Machine-learning estimates for known or invented materials (not simulated directly).

AsGe3P2 (C2/m, no. 12), vacancy-mediated arsenic self-diffusion, ion charge: 3, path: the easiest | ML-HSE06 on a learned potential's paths | migration barrier 1.18 eV
amorphous Zn50Bi34Ti16 oxide | ML-r2SCAN+rVV10 (remark: a learned potential made the glass) | formation energy -1.81 eV/atom
Ta dissolved in Ti at 650 K | ML-r2SCAN meta-GGA | free energy of segregation to grain boundaries -0.21 eV
(11-20) AcCrN3 surface (R3c, no. 161) | ML-r2SCAN meta-GGA | ionization energy 4.89 eV
O12ReTe2V (P2_1, no. 4) | ML-HSE06 hybrid DFT | predicted band gap 3.04 eV
film of AlTi4N3 (0001) on Mg3NF3 (100) | ML-r2SCAN+rVV10 with HSE06 band edges (remark: this method failed a lab check) | electron barrier 1.83 eV
BaZrO3 (110)/BaTe3 (001) stack | ML-r2SCAN+rVV10 (remark: this method failed a lab check) | work of separation 0.58 J/m²
Pm-3m BaSnO3(100) on P4/nmm SrTiN2(001), fit 2 | ML-r2SCAN+rVV10 with HSE06 band edges | valence offset (film less substrate) -1.82 eV
Nb3NiSe6 (P6_322, no. 182) | ML-r2SCAN meta-GGA (remark: without LO-TO splitting) | highest zone-center phonon frequency 290 cm-1
Ge32Si5Sb10Te53 glass (at.%) | ML-r2SCAN with HSE06's shift (remark: a learned potential made the glass; this method failed a lab check) | predicted Tauc gap 0.53 eV
NbRh2Pt6 (P4/mbm) | ML-HSE06 hybrid DFT | predicted band gap 0.00 eV
NiH3C7O3 (Pnnm, no. 58) | ML-r2SCAN+rVV10 | mean electron effective mass 4.1 m_e